# Predictions of a model fitted to DFT (not simulated directly)

[ML-r2SCANh] Sr6ScAl(BO3)6 (space group #148): high-frequency relative permittivity = 2.97
[ML-r2SCAN and r2SCAN+rVV10] SiTeS (space group C2/m): high-frequency relative permittivity = 4.95
[ML-DFT-HSE06] SrTiWO6 (space group #163): high-frequency relative permittivity = 3.97
[ML-r2SCAN and r2SCAN+rVV10] CsPrZnTe3 (space group #63): high-frequency relative permittivity = 6.16
[ML-DFT-HSE06] AuAsO4 (space group #15): high-frequency relative permittivity = 3.53
[ML-DFT-HSE06] C16H17BrO4 (space group #4): high-frequency relative permittivity = 2.71
[ML-PBE0] Cs2LiTaO4 (space group Pm-3n): high-frequency relative permittivity = 2.61
[ML-r2SCAN and r2SCAN+rVV10] Sr2CdAs2 (space group #36): high-frequency relative permittivity = 8.9
[ML-DFT-r2SCAN] Ca6As2Se3 (space group #12): optical dielectric constant calculated with r2SCAN = 5.95
[ML-r2SCAN+U and HSE06] Mg8CuBi3O13 (space group #31): high-frequency relative permittivity = 4.29
[ML-DFT-HSE06] SnNbMoS6 (space group #102): high-frequency relative permittivity = 10.9
[ML-HSE06, on the structure from r2SCAN+U] Na2CuTiO4 (space group #12): high-frequency relative permittivity = 4.00
[ML-DFT-HSE06] CsFeF3 (space group #12): high-frequency relative permittivity = 2.39
[ML-DFT-r2SCAN] Ca3Sc2WO9 (space group #164): optical dielectric constant calculated with r2SCAN = 4.41
[ML-DFT-HSE06] Ca2NbMoO6 (space group #14): high-frequency relative permittivity = 5.40
[ML-DFT-r2SCAN] BaSn2GeSe4 (space group #11): optical dielectric constant calculated with r2SCAN = 12.0
[ML-DFT-r2SCAN] Ba3Ca4O7 (space group #71): high-frequency relative permittivity = 3.82
[ML-DFT-HSE06] AgPbI3 (space group Cmcm): high-frequency relative permittivity = 6.40
[ML-DFT-r2SCAN] BaZr(AsO4)2 (space group #12): high-frequency relative permittivity = 3.09
[ML-DFT-HSE06] Ga2Cu6P2O13 (space group Cc): high-frequency relative permittivity = 3.88
[ML-DFT-HSE06] Mg4MnTe4Se (space group #82): high-frequency relative permittivity = 5.04
[ML-DFT-r2SCAN] SnTaO3N (space group #4): optical dielectric constant calculated with r2SCAN = 5.81
[ML-DFT-r2SCAN] ordered Sc2Te0.375Se2.625 (space group #160): high-frequency relative permittivity = 8.2
[ML-DFT-HSE06] InVMoO7 (space group #2): high-frequency relative permittivity = 3.59